Machine-learning estimates, not calculations

Calculations on TbMg (111)/RuAs2 (010) with ML-r²SCAN+rVV10 (remark: this method failed a lab check: work of separation) yield a work of separation of 2.7 J/m².

With ML-r²SCAN+rVV10, we obtain for Hf2Si (101)/Y5Ge3 (10-10) a work of separation of 3 J/m².

With ML-r²SCAN+rVV10, we obtain for P-6m2 MoC(10-11) on P63/mmc Ti2InN(0001) a work of separation of 4.9 J/m².

With ML-r²SCAN+rVV10, we obtain for TaN (10-10) [P-62m]/Ta2B (101) a work of separation of 5.3 J/m².

Calculations on VRh3 (111)/OsAl2 (110) with ML-r²SCAN+rVV10 (remark: this method failed a lab check: work of separation) yield a work of separation of 4.9 J/m².

With ML-r²SCAN+rVV10, we obtain for I4/mmm TiAl3(001) on P41212 MgAs4(100) (remark: this method failed a lab check: work of separation) a work of separation of 2.2 J/m².

Calculations on P63/m Nb3S4(10-10) on I41md TaAs(001) with ML-r²SCAN+rVV10 yield a work of separation of 2.6 J/m².

Calculations on Zr2Si (001)/NiGe (001) with ML-r²SCAN+rVV10 yield a work of separation of 3.6 J/m².